Rough figures, taken from calculations and perturbed at random.

With the approximate HSE06 functional, the E_seg (relative to bulk Si₀.₅Ge₀.₅) for tellurium substituted for germanium or silicon at the interface of Si₀.₅Ge₀.₅ grown on Si(110) (areal density 1.19 × 10¹⁴ cm⁻²) (remark: the alloy is an ordered stand-in) works out to 0.0 eV.
Within the approximate r²SCAN approximation, the E_seg (relative to bulk Si₀.₇₅Ge₀.₂₅) for substitutional B on Ge or Si sites at the Si/Si₀.₇₅Ge₀.₂₅(001) heterointerface (areal density 1.66 × 10¹⁴ cm⁻²) (remark: the alloy is an ordered stand-in) takes the value -0.01 eV.
[approximate r2SCAN+rVV10 with HSE06 band edges] The ΔE_v (film relative to the substrate) for the hexagonal AgCoO₂ (0001)/rhombohedral MoS₂ (0001) heterojunction is 0.08 eV.
For a MoₓW₁₋ₓS₂ (x = 0.5)/MoS₂ van der Waals heterostructure, the ΔE_c (top layer relative to the bottom layer) at the approximate r2SCAN+rVV10 with HSE06 band edges level of theory is about 0.17 eV.
Checked the approximate dielectric-dependent hybrid + SOC ΔE_c (second layer relative to the first layer) for the BiAlxY1−xO3 (x = 0.75)/LaScO3 heterojunction (substrate: KNb0.5Sb0.5O3(001)) (remark: this method failed a lab check: barrier for electrons) and got about 2.1 eV.
Our approximate r2SCAN+rVV10 estimate of the work of separation for CuAu (101)/MnP-type NiGe (111) is about 2.4 J m-2.
Based on approximate r²SCAN, the free energy change per solute atom on segregation from the bulk to grain boundaries for Tc solute in Ta at 600 K is estimated at 0.1 eV.
Modelling the point defect Al_Sc in C-type Sc₂O₃ with approximate r²SCAN, one finds that the charge-state transition level (0/1-) referenced to the VBM is 4.6 eV.
Next is the V_O–La_Hf center in polar orthorhombic HfO₂ (No. 29), where approximate PBE0 puts the binding energy (isolated defects minus complex) for La_Hf¹⁻ + V_O²⁺ ⇌ (La_Hf–V_O)¹⁺ at 1.36 eV.
For reference, the approximate r2SCAN+rVV10 with HSE06 band edges ΔE_v (film relative to the substrate) for the chalcopyrite AgGaTe₂ (101)/tetragonal AlGaAs₂ (100) [zincblende (110)] heterojunction is about 1.02 eV.
In approximate HSE06, the metastable charge-state transition level (1+/0) referenced to the VBM associated with the point defect C_O in monoclinic HfO₂ (No. 14) is about 3.64 eV.
With approximate PBE0, the binding energy (isolated defects minus complex) for Ca_La¹⁻ + N_O⁴⁺ ⇌ (Ca_La–N_O)³⁺ for the N_O–Ca_La center in rhombohedral LaAlO₃ is about 1.67 eV.
In the approximate r2SCAN+rVV10 with HSE06 band edges description of cubic Nb₃Sn (111) on top of rhombohedral Sb₂Te₃ (0001) (remark: this method failed a lab check: a barrier's change between two metals on one substrate), the Schottky barrier height for electrons is about 0.40 eV.
When Zn0.375Cd0.625S0.6875Te0.3125/Zn0.125Cd0.875S0.625Se0.375 on InP(110) is treated with approximate HSE06 + SOC, the ΔE_c (second layer relative to the first layer) is about -0.15 eV.
With the approximate r2SCAN+rVV10 with HSE06 band edges functional, the Schottky barrier height for electrons for cubic HfN (100) on top of benitoite-type BaTiSi₃O₉ (0001) (remark: this method failed a lab check: a barrier's change between two metals on one substrate) works out to about 0.8 eV.
With approximate r²SCAN, the segregation energy relative to bulk silicon for Te in place of Ge or Si at the interface of Si0.5Ge0.5 on Si(111) (1.95×10¹⁴ per cm²) (remark: the alloy is an ordered stand-in) is 0.0 eV.
The value we adopt for the approximate HSE06 charge-state transition level (2+/1+) under the CBM of S on N's site next to Ti on Al's site in wurtzite AlN (P63mc) is 2.22 eV.
Approximate HSE06 predicts the charge-state transition level (1+/1-) referenced to the VBM for N on P's site next to a vacancy of P in zinc-blende InP (F-43m) to be 0.48 eV.
